Machine-learning estimates for known or invented materials (not first-principles results)

crystal	symmetry	case	theory	remark	result
AgAl2LiTe4	I-4, no. 82	temperature: 300	ML-r²SCAN	-	direction-averaged phonon thermal conductivity of the isotopically pure crystal at room temperature from the Boltzmann transport equation with r2SCAN 2.88 W/(m K)
1L ZrNCl/ZrSiSe interface	-	-	ML-r2SCAN+rVV10 with HSE06 band edges	this method failed a lab check	Schottky barrier Φn 0.37 eV
Sr3Sc6Zn6Sb8	Cmc21	-	ML-HSE	-	estimated VBM–CBM gap 0.00 eV
CaSnO3	I4/mcm	-	ML-r²SCAN	-	r2SCAN-calculated ε_inf 3.91
TlPuO4	P21/c	neutral Tl vacancy, Tl-rich	ML-r²SCAN	-	formation energy 3.08 eV
MgAgAs-type AuSnTm (110) surface	-	from the bulk band edges	ML-r²SCAN	4f levels left out	VBM depth below vacuum 4.03 eV
Mn	I4/mmm, no. 139	isolated Hf impurity	ML-r²SCAN	-	ΔH_sol (elemental solute reference) -0.02 eV
Rb2CuI4·2H2O	P42/mnm, no. 136	-	ML-r2SCAN+U	-	ΔEf -1.05 eV per atom
Lu2MgNO5Ta	P21, no. 4	-	ML-r²SCAN	without LO-TO splitting	maximum zone-center phonon frequency (no LO-TO splitting) 813 cm⁻¹
NaSc3S4	Pmmm	-	ML-PBEsol + SOC	-	ρ(300 K) 28.9 micro-ohm cm
K4Ba2SnP4	Cc	Cr on K's site	ML-r2SCAN with HSE06 band edges	further charges may be stable	transition level ε(0/−) measured from the VBM 1.25 eV
a-(Al2O3)0.46(MgO)0.394(SiO2)0.146	-	-	ML-HSE	a learned potential made the glass	estimated band gap including tail states 5.04 eV